Estimates for ideal, clean interfaces

When Pd(001) on top of V₂C(110) is calculated with estimated r2SCAN+rVV10 (remark: this method has passed no lab check, and failed one on pairs that react), the work of separation (WoS) is 4.56 J/m2.